ML estimates

With ML-r2SCAN+rVV10, we obtain for a-Ge-Al-Ca-O-N (cation ratio Ge:Al:Ca = 57:36:7, N/(N+O) = 0.22) (remark: a learned potential made the glass) a Young's modulus E of 108 GPa.
Calculations on a-La–Si (49 at.% La and 51 at.% Si) with ML-r2SCAN meta-GGA (remark: a learned potential made the glass; the modulus is about 15% above a fully relaxed glass's) yield a Young's modulus E of 59 GPa.
Calculations on amorphous Mg56Si40Ni4 oxynitride with 90% N with ML-r2SCAN+rVV10 (remark: a learned potential made the glass) yield a Young's modulus E of 178 GPa.
Calculations on Au–Y–P metallic glass (40 at.% Au, 28 at.% Y and 32 at.% P) with ML-r2SCAN meta-GGA (remark: a learned potential made the glass; the modulus is about 15% above a fully relaxed glass's) yield a Young's modulus E of 72 GPa.
With ML-r2SCAN+rVV10, we obtain for amorphous Hf57Zr28Ta15 oxide (remark: a learned potential made the glass) a Young's modulus E of 139 GPa.
Calculations on amorphous Sb43Te36Se21 with ML-r2SCAN+rVV10 (remark: a learned potential made the glass) yield a Young's modulus E of 20.7 GPa.
Calculations on amorphous Ni65B35 with ML-r2SCAN meta-GGA (remark: a learned potential made the glass; the modulus is about 15% above a fully relaxed glass's) yield a Young's modulus E of 160 GPa.
With ML-r2SCAN+rVV10, we obtain for a-WPZnOx (W:P:Zn = 50:28:22) (remark: a learned potential made the glass) a Young's modulus E of 40.5 GPa.
Calculations on a-La-Al-O-N (cation ratio La:Al = 97:3, N/(N+O) = 0.47) with ML-r2SCAN+rVV10 (remark: a learned potential made the glass) yield a Young's modulus E of 65 GPa.
With ML-r2SCAN+rVV10, we obtain for a-HfZrAlOx (Hf:Zr:Al = 64:23:13) (remark: a learned potential made the glass) a Young's modulus E of 149 GPa.
Calculations on a-Si–Te–S (14 at.% Si, 33 at.% Te and 53 at.% S) with ML-r2SCAN+rVV10 (remark: a learned potential made the glass) yield a Young's modulus E of 15.1 GPa.
Calculations on Fe–Ga–Ti–P metallic glass (69 at.% Fe, 12 at.% Ga, 12 at.% Ti and 7 at.% P) with ML-r2SCAN meta-GGA (remark: a learned potential made the glass; the modulus is about 15% above a fully relaxed glass's) yield a Young's modulus E of 131 GPa.